Machine-learning estimates, not calculations

| Formula | Theory | Remark | Work of separation [J/m²] |
|---|---|---|---|
| MoSi2(101) (molybdenum disilicide structure) with an AgMg(110) overlayer | estimated r²SCAN+rVV10 | this method has passed no lab check, and failed one on pairs that react | 2.24 |